Surrogate-model predictions (not simulated directly):

formula, symmetry, theory, estimated Eg (direct) [eV]
triclinic Sr2(C3O3N3)(OCN), "P-1, #2", ML-DFT-r2SCAN, 4.78
BaZnSn2S6, C2/c, ML-DFT-HSE06, 2.34